Surrogate-model predictions

With ML-predicted r2SCAN+rVV10, we obtain for BaBiO3 (111) on RbO (001) a W_sep of 0.5 J/m^2.
Calculations on R-3m As(0001) on Fm-3m BaF2(111) with ML-predicted r2SCAN+rVV10 (remark: this method failed a lab check: work of separation) yield a W_sep of 0.2 J/m^2.
With ML-predicted r2SCAN+rVV10, we obtain for Co2MnAl (100) on Ag (100) a W_sep of 3.1 J/m^2.
Calculations on YSi (010) on Tb2O2Te (101) with ML-predicted r2SCAN+rVV10 (remark: this method failed a lab check: work of separation) yield a W_sep of 1.5 J/m^2.
Calculations on Im-3m W(100) on I4/mcm Co2B(101) with ML-predicted r2SCAN+rVV10 yield a W_sep of 5.6 J/m^2.
With ML-predicted r2SCAN+rVV10, we obtain for R-3m Ge4As2Te7(0001) on P-3m1 La2O2Se(0001) a W_sep of 0.5 J/m^2.
Calculations on PdCoO2 (01-12) on YCuS2 (100) with ML-predicted r2SCAN+rVV10 (remark: this method failed a lab check: work of separation) yield a W_sep of 1.6 J/m^2.
With ML-predicted r2SCAN+rVV10, we obtain for Fm-3m NbN(100) on P42/mnm V8N(100) a W_sep of 4 J/m^2.